Tl(0001)/BaWO4(001) interface; ML-r2SCAN+rVV10 with HSE06 band edges; Ec − EF at the interface: 1.7 eV
In(101)/AlF3(11−20) interface; ML-r2SCAN+rVV10 with HSE06 band edges; Ec − EF at the interface: 1.1 eV